According to ML-r²SCAN+U, Ba9Ca3La4Al8O30 in P1, #1 has an effective mass of a hole (m*h) of 8.4 m_e.

At the ML-r2SCAN level, KAl(SO4)2 in P-3m1, #164 shows an effective mass of a hole (m*h) of 3.3 m_e.

According to ML-r2SCAN, Rb2Cd2PoO6 in C2/m, #12 has an effective mass of a hole (m*h) of 5.0 m_e.

According to ML-r²SCAN+rVV10, SrYCuS3 in Cmcm has an effective mass of a hole (m*h) of 1.19 m_e.

According to ML-r²SCAN+U+rVV10, rubidium sodium cerium chloride (Rb2NaCeCl6) in Fm-3m, #225 has an effective mass of a hole (m*h) of 31.6 m_e.

According to ML-r²SCAN+rVV10, barium rhodium fluoride (Ba3Rh2F12) in Pn-3m, #224 has an effective mass of a hole (m*h) of 22.4 m_e.

At the ML-r²SCAN+rVV10 level, yttrium aluminum sulfide (YAlS3) in Pnma, #62 shows an effective mass of a hole (m*h) of 0.92 m_e.

According to ML-r²SCAN+rVV10, Rb2MoCl6 in I4/mmm has an effective mass of a hole (m*h) of 4.1 m_e.